Estimates for ideal, clean interfaces

ML-estimated r2SCAN+rVV10 run on P-31m Ta2N(11-2-1) on P63/mmc Tc(10-10) finished: work per unit area to separate the interface into two free surfaces = 5 J m⁻²
ML-estimated r2SCAN+rVV10 run on P42/mnm IrO2(100) on P21/m MoTe2(001) finished: work per unit area to separate the interface into two free surfaces = 0.5 J m⁻²
ML-estimated r2SCAN+rVV10 run on hexagonal Ti (0001)/cubic TaC (100) finished: work per unit area to separate the interface into two free surfaces = 3.8 J m⁻²
ML-estimated r2SCAN+rVV10 run on TaN (11-20) [P-62m]/tetragonal Sr2TiO4 (001) (remark: this method failed a lab check: work of separation) finished: work per unit area to separate the interface into two free surfaces = 0.8 J m⁻²
ML-estimated r2SCAN+rVV10 run on film of Ru (0001) on B-terminated W2B (001) (CuAl2 type) (remark: this method has passed no lab check, and failed one on pairs that react) finished: reversible work per unit area to separate the interface into two free surfaces = 5 J m⁻²
ML-estimated r2SCAN+rVV10 run on monoclinic NbTe2 (10-1)/hexagonal LiPd (10-11) finished: work per unit area to separate the interface into two free surfaces = 1.2 J m⁻²
ML-estimated r2SCAN+rVV10 run on orthorhombic TaNi3 (010)/hexagonal NbAu2 (10-10) finished: work per unit area to separate the interface into two free surfaces = 5.5 J m⁻²
ML-estimated r2SCAN+rVV10 run on t-ZrO2 (001)/cubic BN (110) finished: work per unit area to separate the interface into two free surfaces = 2.8 J m⁻²
ML-estimated r2SCAN+rVV10 run on trigonal Ta2C (0001)/tetragonal CuBSe2 (101) (remark: this method failed a lab check: work of separation) finished: work per unit area to separate the interface into two free surfaces = 2.8 J m⁻²
ML-estimated r2SCAN+rVV10 run on monoclinic Ni5Ge3 (100)/cubic ZrMo2 (111) finished: work per unit area to separate the interface into two free surfaces = 4.8 J m⁻²
ML-estimated r2SCAN+rVV10 run on Y(0001) on TaN(001) (rock salt structure) (remark: this method has passed no lab check, and failed one on pairs that react) finished: reversible work per unit area to separate the interface into two free surfaces = 2.7 J m⁻²
ML-estimated r2SCAN+rVV10 run on I41md NbAs(001) on P63mc KSnAs(10-10) (remark: this method failed a lab check: work of separation) finished: work per unit area to separate the interface into two free surfaces = 2 J m⁻²